Machine-learning estimates, not calculations

When B on Si's site next to Ga on C's site in 4H-SiC in P63mc is calculated with ML-estimated HSE06, the E_B (neutral) is 2.36 eV.

When Se on the Ge sublattice with Sb substituting for Ge as its nearest neighbour in germanium is calculated with ML-predicted HSE06, the fixed-charge binding energy (q = +3) is -0.73 eV.

When the nearest-neighbour pair of a single N interstitial and the Na interstitial in polar orthorhombic HfO2 in Pca21 is calculated with ML-estimated HSE06, the reaction energy gain for N_i(+3) + Na_i(+1) → N_i–Na_i(+4) is -0.1 eV.

We ran ML-HSE06 on magnesium at a gallium site next to a nickel interstitial in β-Ga2O3 in C2/m and found that its binding energy of the complex formed via Mg_Ga(-1) + Ni_i(0) → Mg_Ga–Ni_i(-1) is 0.29 eV.

When O at an interstitial site immediately neighbouring Se on the O sublattice in alpha-Al2O3 in R-3c is calculated with ML-predicted HSE06, the Fermi-level-dependent binding energy at mid-gap is 0.74 eV.

When the V_Ge-V_Ge pair in quartz-type GeO2 is calculated with ML-estimated HSE06, the charge-neutral pair binding energy is 2.2 eV.

When the Fe_Ga-Mn_Ga pair in wurtzite GaN in P63mc is calculated with ML-estimated HSE06, the E_B (neutral) is 0.22 eV.

When one Ti atom in place of a host Al atom and Sb occupying one Al site side by side in wurtzite AlN is calculated with estimated HSE06, the binding energy of the complex formed via Sb_Al(+2) + Ti_Al(+1) → Sb_Al–Ti_Al(+3) is -1.04 eV.

When C on the Zr sublattice paired with an interstitial O atom at nearest-neighbour distance in m-ZrO2 is calculated with ML-estimated HSE06, the stabilization energy of the pair in C_Zr(-4) + O_i(-2) → C_Zr–O_i(-6) is -0.47 eV.

We ran surrogate HSE06 on a tungsten atom occupying a hafnium site beside strontium on the silicon site in HfSiO4 in I41/amd and found that its complex binding energy, Sr_Si(-2) + W_Hf(+1) → Sr_Si–W_Hf(-1) is 1.44 eV.

When a nearest-neighbor pair of a Fe interstitial and Sr on the Si site in alpha-quartz SiO2 is calculated with surrogate HSE06, the binding energy of the pair in charge state 0 is 2.95 eV.

When the Ag_Si-Zn_Si complex in c-Si is calculated with surrogate HSE06, the pair binding energy for a Fermi level at the conduction band's bottom is 0.8 eV.

We ran ML-predicted HSE06 on substitutional N on the As sublattice paired with Ti in place of one Ga atom in zinc-blende GaAs and found that its fixed-charge binding energy (q = +1) is 0.04 eV.

When Fe at a site normally held by Hf with W substituting for Hf as its nearest neighbour in Hf0.5Zr0.5O2 in hafnia's polar orthorhombic form, with Hf and Zr in alternate (001) planes is calculated with ML-predicted HSE06, the binding energy (positive if they attract) (Fe_Hf(-2) + W_Hf(0) → Fe_Hf–W_Hf(-2)) is 0.08 eV.